At the ML-r²SCAN level, the (121) surface of GdTaON2 [P42/m] shows a specific surface energy of 1.37 J/m².

At the ML-r²SCAN level, Ti₉CrNi₆Mo₅ [P3m1] shows a resistivity ρ at 300 K of 78 μΩ·cm.

At the ML-r²SCAN level, a HfTi/a-HfO₂ stack, with 7 O/nm² at the interface (remark: a learned potential made the glass; this method failed a lab check) shows an effective work function (EWF) of 3.56 eV.

According to ML-r²SCAN, the Si_Zn–Zn_Si double antisite in Sc₁₂Zn₃SiAg₄Rh₄ [Cmm2] (charge: 0) has an energy cost of swapping two nearby atoms of 0.09 eV.

At the ML-r2SCAN+rVV10 with HSE06 band edges level, trigonal SnS₂(0001)/monoclinic Gd₃BiO₃(201̄), fit 2 (remark: 4f levels left out) shows a valence band offset Ev(SnS₂) − Ev(Gd₃BiO₃) of -2.25 eV.

At the ML-HSE06 level, V_W in WS₂ [R3m] (remark: further charges may be stable) shows an acceptor ionization energy (0/1-) of 0.33 eV.

According to ML-r2SCAN with HSE06's shift, amorphous SbS (atomic ratio Sb:S = 42:58) (remark: a learned potential made the glass; this method failed a lab check) has a predicted Tauc gap of 1.69 eV.

According to ML-r²SCAN, Cr₄PdSi [P4/mcc] has a formation enthalpy of -0.04 eV/atom.

According to ML-r2SCAN+rVV10 with HSE06 band edges, Al on Te's site in InAlTeSe [R3m] (remark: further charges may be stable) has an acceptor ionization energy (0/1-) of 0.53 eV.

According to ML-r2SCAN+rVV10, BeZn₃Tc₇Ir₅₆ [P2/m] has a bulk modulus B of 354 GPa.

According to ML-r2SCAN+rVV10 with HSE06 band edges, trigonal HfSe₂(0001)/cubic MgSe(100) has a valence band offset Ev(HfSe₂) − Ev(MgSe) of -0.43 eV.

According to ML-r²SCAN, a Pd₃Ni/a-HfO₂ stack (remark: a learned potential made the glass) has a work of separation with slabs frozen at the interface geometry of 1.49 J/m².